Compound  Space group  Method  ⟨ε$_{2}$^inter⟩ (800–2500 nm)
Sc-Rh-Cu compound Sc$_{4}$Rh$_{3}$Cu  No. 123  ML-r2SCAN  38.1